# Predictions of a model fitted to DFT for known or invented materials

BeH6C8O5 (space group #29) / ML-r2SCAN+rVV10 and r2SCAN / hole polaron mass 9.4 m_e
CdHgTe2 (space group P3m1) / ML-r2SCAN+rVV10 and r2SCAN / hole polaron mass 0.63 m_e
Mg4ZnHgTe6 (space group #7) / ML-r2SCAN+rVV10 and r2SCAN / hole polaron mass 0.88 m_e
CdBe2Se3 (space group #9) / ML-r²SCAN / hole polaron mass 0.64 m_e
CuCa2O3 (space group #9) / ML-r²SCAN / hole polaron mass 5.0 m_e
Ba2CaLa2B2N6 (space group #7) / ML-r²SCAN / hole polaron mass 3.7 m_e
MgPo (space group F-43m) / ML-r2SCAN+rVV10 and r2SCAN / hole polaron mass 1.04 m_e
Sr7BeSb7Rh (space group C2221) / ML-r2SCAN+rVV10 and r2SCAN / hole polaron mass 0.69 m_e
Ga2Te2S (space group Imm2) / ML-r2SCAN+rVV10 and r2SCAN / hole polaron mass 0.54 m_e
Zn4Ga2Ge4As7P3 (space group #3) / ML-r²SCAN / hole polaron mass 0.281 m_e
YScO2Se (space group P21/m) / ML-r²SCAN / hole polaron mass 1.51 m_e
Cd3Ag6Sn2Ge5S20 (space group #82) / ML-r²SCAN / hole polaron mass 1.72 m_e
Sc3GaS6 (space group #36) / ML-r²SCAN / hole polaron mass 1.06 m_e
TlMnScSe3 (space group #63) / ML-r²SCAN / hole polaron mass 1.51 m_e
La3O2S3 (space group I4/mmm) / ML-r2SCAN+rVV10 and r2SCAN / hole polaron mass 2.02 m_e
ReC2O2I2 (space group #148) / ML-r²SCAN / hole polaron mass 4.1 m_e
SnSe (space group #62) / ML-r2SCAN+rVV10 and r2SCAN / hole polaron mass 0.365 m_e
Ag6TaNbSe8 (space group #216) / ML-r²SCAN / hole polaron mass 0.81 m_e
CrO3 (space group Pc) / ML-r2SCAN+rVV10 and r2SCAN / hole polaron mass 9.6 m_e
Ra3ScCoSnH9Pt3 (space group P-1) / ML-r²SCAN / hole polaron mass 2.13 m_e
Ni2MoO6 (space group C222) / ML-r²SCAN / hole polaron mass 4.1 m_e
Ca5Be3Al2Ge2N10 (space group #71) / ML-r²SCAN / hole polaron mass 2.23 m_e
Li2SrCr2Se5 (space group #2) / ML-r²SCAN / hole polaron mass 1.16 m_e
Lu2Se2S (space group #44) / ML-r2SCAN+rVV10 and r2SCAN / hole polaron mass 0.65 m_e